# Approximate values from a learned model for possibly hypothetical materials (not simulated directly)

[ML-DFT-r2SCAN] TiNbCN (space group P4/mmm), C and Nb on each other's sites, charge: 0: E_f (close antisite pair) = 10.94 eV
[ML-DFT-r2SCAN] Sc7C2Sb3 (space group Cmmm), C and Sc on each other's sites, charge: 0: E_f (close antisite pair) = 7.13 eV
[ML-DFT-r2SCAN] Rb2GeTeO6 (space group R3), Te and Ge on each other's sites, charge: 0: E_f (close antisite pair) = 1.26 eV
[ML-DFT-r2SCAN] YTh (space group Pm-3m), Th and Y on each other's sites, charge: 0: E_f (close antisite pair) = 0.30 eV